Surrogate-model predictions

Q: What does estimated r²SCAN give for migration of the S(O)–Va(O) pair in wurtzite beryllia (+2 charge state)?
A: The migration barrier is 2.66 eV.

Q: What does ML-r²SCAN give for Nb migration by the vacancy mechanism in Si in Fd-3m (diamond-cubic, on Si's site, paired with a vacancy of Si, charge -1)?
A: The migration barrier is 2.15 eV.

Task: estimate the ML-r²SCAN result for migration of the In(Si)–Va(Si) pair in 4H-silicon carbide (+1 charge state).
Answer: migration barrier 6.5 eV

Task: estimate the ML-estimated r²SCAN result for interstitial Nb (Nb(i)) diffusion in tetragonal zirconium dioxide (+4 charge state).
Answer: migration barrier 2.3 eV

Task: estimate the surrogate HSE result for B migration by the interstitial mechanism in Si2N2O in Cmc21 (orthorhombic, charge +1).
Answer: migration barrier 1.52 eV

Q: What does ML-predicted r²SCAN give for interstitial Cr (Cr(i)) diffusion in rutile stannic oxide (+2 charge state)?
A: The migration barrier is 0.82 eV.

Task: estimate the surrogate HSE result for Ti migration by the interstitial mechanism in YOF in R-3m (rhombohedral, charge +2).
Answer: migration barrier 1.74 eV

Q: What does ML-estimated r²SCAN give for interstitial Br (Br(i)) diffusion in zinc-blende ZnSe (+3 charge state)?
A: The migration barrier is 1.25 eV.